hexagonal Y₂Nd₂Ba₇F₂₆ (P6̄) was studied in ML-r2SCAN shifted to the HSE06 gap (remark: 4f levels left out), where its estimated energy difference ΔE (absorption onset minus band gap) equals 0.159 eV. triclinic MnGeBO₅ (P1) was studied in ML-r2SCAN + SOC, where its valence-band linear Rashba/Dresselhaus spin-splitting coefficient equals 0.0432 eV Å. Within ML-r2SCAN+U, Rb2NiGaF7 (R3) is found to have an elastic tensor component C12 of 36 GPa. Within ML-r2SCAN+U, orthorhombic LiCoTaO₄F (Fmm2) is found to have an energy offset ΔE to the next same-spin valence band of 0.016 eV.